Surrogate-model predictions

compound; symmetry; system; theory; fixed-charge binding energy for F_O(+1) + Co_i(-1) → F_O–Co_i(0) [eV]
monoclinic HfO2; P21/c; F_O substitutional defect next to an extra Co atom between lattice sites; ML-predicted HSE06; 0.57